Approximate values from a learned model for known or invented materials (not simulated directly):

[ML-r²SCAN+rVV10] Ca3Zn4Cd3Se8SO in P-1, no. 2 (remark: without LO-TO splitting): top zone-centre optical mode = 464 1/cm